Properties predicted by machine learning (not first-principles results)

Within ML-HSE, SnAtF in P4/nmm is found to have a predicted energy gap of 1.8 eV.
A Fe-on-Ce substitution in Rb2CeAcTe4 in P2/m (under the most favorable growth conditions for the defect) was studied in ML-r2SCAN+rVV10 with HSE06 band edges (remark: further charges may be stable), where its defect formation energy with EF halfway between the VBM and CBM equals 1.4 eV.
MnZrO3 in Imma was studied in ML-r²SCAN, where its B0 equals 171 GPa.
C6H5NO7PbSe in P-1 was studied in ML-r2SCAN+rVV10, where its modulus of rigidity (G) equals 11 GPa.
Ho2NbVC3 in P2_12_12 was studied in ML-r²SCAN, where its modulus of rigidity (G) equals 100 GPa.
PtP2S6 in R3 was studied in ML-r2SCAN+rVV10, where its hole effective mass equals 1.7 m_0.
Within ML-r²SCAN, non-crystalline CoHfSiP (atomic ratio Co:Hf:Si:P = 69:13:5:13) (remark: a learned potential made the glass) is found to have a density of 9.5 g/cm^3.
GeSiSe glass (atomic ratio Ge:Si:Se = 26:9:65) was studied in ML-r2SCAN+rVV10 (remark: a learned potential made the glass), where its formation energy equals -0.2 eV/atom.
Na2Al2ZnSi4O13 in P-1 was studied in ML-r²SCAN, where its B0 equals 68 GPa.
the MoSi2(110)–monolayer WSi2N4 interface was studied in ML-r2SCAN+rVV10, where its rigid work of separation equals 0.4 J/m².
A La-on-Sr substitution in Sr2O(CN2) in R-3m (under the most favorable growth conditions for the defect) was studied in ML-r2SCAN with HSE06 band edges (remark: further charges may be stable), where its defect formation energy with EF halfway between the VBM and CBM equals -0.4 eV.
Within an ML model of a dielectric-dependent hybrid + SOC, the β-(AlxGa1−x)2O3 (x = 0.75)/β-(AlxIn1−x)2O3 (x = 0.75) heterojunction, strained to β-Al1.5Ga0.5O3 (−201) (remark: this method failed a lab check) is found to have a valence band offset Ev(β-Al1.5Ga0.5O3) − Ev(β-Al1.5In0.5O3) of -0.4 eV.
BaHo2HgO5 in Immm was studied in ML-r2SCAN+U, where its hole effective mass equals 1.3 m_0.
Within ML-r2SCAN with HSE06 band edges, PtSn on diamond(111) (remark: this method failed a lab check) is found to have an Ec − EF at the interface of 4.2 eV.
Within ML-HSE, a vanadium-on-Hf substitution in SrMg3HfN4 in I4_1/a (remark: further charges may be stable) is found to have an E(+/0) - E_VBM of 2.0 eV.
ScInAg2Te2Se2 in I-4 was studied in ML-r²SCAN, where its average lattice thermal conductivity κL at 300 K without isotope scattering (Boltzmann transport equation, r2SCAN) equals 0.6 W/m-K.
ZrTiCo11 in Imm2 was studied in ML-r²SCAN, where its predicted energy gap equals 0.0 eV.
Within ML-r2SCAN+rVV10 with HSE06 band edges, Ca(001) on WO3(010) (monoclinic tungsten trioxide structure) is found to have an Ec − EF at the interface of -0.1 eV.
Pd2ZrSi in Cmcm was studied in ML-r²SCAN, where its B0 equals 180 GPa.
Sr2RhH7 in C2/c was studied in an ML model of an optimally tuned hybrid with spin-orbit coupling, where its predicted energy gap equals 4.4 eV.
Within ML-HSE, KLi6UO6 in I-4c2 is found to have a static k value of 12.
Within ML-r2SCAN with HSE06 band edges, the Rh2Sn/Si(100) interface, with Sb segregated at the interface (remark: this method failed a lab check) is found to have an Ec − EF at the interface of 0.5 eV.
A single silicon impurity atom in Pd was studied in ML-r²SCAN, where its solution enthalpy referenced to the pure solute element equals -1.8 eV.
Within ML-r²SCAN, a (001)-oriented surface of Ga4CoAl5 in P4mm is found to have a surface formation energy of 0.7 J/m².
Within ML-HSE, a Nb-on-W substitution in Cu2WS4 in I-42m (remark: further charges may be stable) is found to have an E(0/−) - E_VBM of 0.5 eV.
Within ML-r²SCAN, the CoAl/ZnO(0001) interface is found to have an interface energy E_int of -1.7 J/m².
Within ML-r2SCAN+rVV10, SbTeSe glass (atomic ratio Sb:Te:Se = 22:45:33) (remark: a learned potential made the glass) is found to have a Young's modulus of elasticity of 19 GPa.
Within ML-r²SCAN, Y3W on amorphous HfSiO4 (remark: a learned potential made the glass; this method failed a lab check) is found to have an effective gate work function φm,eff of 3.7 eV.
Within ML-HSE06 + SOC, the In0.6875Al0.0625Ga0.25As/GaAs1−xSbx (x = 0.9375) heterojunction, strained to InP (001) (remark: this method failed a lab check) is found to have a conduction band offset Ec(GaAs0.0625Sb0.9375) − Ec(In0.6875Al0.0625Ga0.25As) of 0.9 eV.
crystalline HfYN2 on amorphous HfO2 was studied in ML-r²SCAN (remark: a learned potential made the glass; this method failed a lab check), where its effective gate work function φm,eff equals 3.4 eV.
Sr4Ag3Al in Pmm2 was studied in ML-r²SCAN, where its modulus of rigidity (G) equals 12 GPa.
Interstitial In in In2Al3N5 in C2 was studied in ML-HSE (remark: further charges may be stable), where its E(+/0) - E_VBM equals 2.9 eV.